# ML estimates for possibly hypothetical materials (not first-principles results)

Task: estimate the ML-r2SCAN result for Cu2(OH)3Cl [C2/m, No. 12].
Answer: electronic permittivity 3.77

Task: estimate the ML-HSE06 result for NaCoF3 [Cmcm].
Answer: electronic permittivity 2.19

Task: estimate the ML-HSE06 result for Cs15Mn7Pb2Cl36 [C2/c, No. 15].
Answer: electronic permittivity 2.76

Q: What does ML-HSE06 give for Rb2NaAcCl6 [Fm-3m, No. 225]?
A: The electronic permittivity is 2.48.

Q: What does ML-r2SCAN give for CaZnO2 [R-3m]?
A: The electronic permittivity is 4.00.

Q: What does ML-r2SCAN give for Fr2MgCd2InO5 [P-1, No. 2]?
A: The electronic permittivity by r2SCAN is 4.10.

Q: What does ML-r2SCAN give for Ca3W2O3N4 [Cmc2_1, No. 36]?
A: The electronic permittivity is 5.96.

Q: What does ML-r2SCAN give for La4HfO8 [Pnma, No. 62]?
A: The electronic permittivity is 4.11.

Q: What does ML-r2SCAN give for Li2WTe4O12 [C2/c]?
A: The electronic permittivity by r2SCAN is 4.28.

Task: estimate the ML-HSE06 result for CsCuMgS2 [I-4m2, No. 119].
Answer: electronic permittivity 4.33

Task: estimate the ML-HSE06 result for Hf2Al12MoAs6Se15 [Ima2].
Answer: electronic permittivity 6.75

Task: estimate the ML-HSE06 result for K2LiInF6 [Cmc2_1, No. 36].
Answer: electronic permittivity 2.00

Q: What does ML-r2SCAN give for SrMg8Ge7O16 [P-1, No. 2]?
A: The electronic permittivity by r2SCAN is 4.29.

Q: What does ML-HSE06 give for MnV12Si3O24 [P1, No. 1]?
A: The electronic permittivity is 5.31.

Q: What does ML-r²SCAN and r²SCAN+rVV10 give for K3NbS4 [I-43m]?
A: The electronic permittivity is 3.84.

Q: What does ML-HSE06 give for Li8TiS6 [P6_3cm, No. 185]?
A: The electronic permittivity is 3.87.

Task: estimate the ML-r²SCAN+U and HSE06 result for Sr2HfWO6 [P2_1/c, No. 14].
Answer: electronic permittivity 4.81

Q: What does ML-r2SCAN give for Gd4Al4O11 [P1, No. 1]?
A: The electronic permittivity by r2SCAN is 5.21.

Task: estimate the ML-r2SCAN result for Zn4P6N12Se [I-43m, No. 217].
Answer: electronic permittivity 4.26

Task: estimate the ML-HSE06 result for Mg2InIrTeO8 [P-1, No. 2].
Answer: electronic permittivity 4.14

Task: estimate the ML-r²SCAN and HSE06 result for GdSc3O6 [C2].
Answer: electronic permittivity 3.90

Q: What does ML-r²SCAN and r²SCAN+rVV10 give for Cs3AgTe3Au2S6 [P21/c]?
A: The electronic permittivity is 5.68.

Task: estimate the ML-r2SCAN result for SiAs4S4 [I-4, No. 82].
Answer: electronic permittivity by r2SCAN 6.65

Task: estimate the ML-HSE06, on the structure from r²SCAN+U result for orthorhombic perovskite SrPuO3.
Answer: electronic permittivity 4.32

Task: estimate the ML-HSE06 result for CsNa3Ac2Ce2S8 [P-3m1, No. 164].
Answer: electronic permittivity 4.02

Task: estimate the ML-r2SCAN result for Ti2ON2 [C2/m, No. 12].
Answer: electronic permittivity by r2SCAN 10.1

Q: What does ML-HSE06 give for FeC4O4·2H2O [R-3, No. 148]?
A: The electronic permittivity is 2.64.

Task: estimate the ML-HSE06 result for InGaVF6 [R3m, No. 160].
Answer: electronic permittivity 2.56

Task: estimate the ML-HSE06 result for La6In2SiS14 [P3, No. 143].
Answer: electronic permittivity 6.24

Q: What does ML-HSE06 give for BaGa4O7 [Pmn21]?
A: The electronic permittivity is 3.08.

Q: What does ML-r²SCAN and HSE06 give for Ba6Sr3Sc4Ga4O21 [C2/c]?
A: The electronic permittivity is 3.70.

Q: What does ML-r2SCAN give for KAl6O2N5 [P-4m2, No. 115]?
A: The electronic permittivity is 3.63.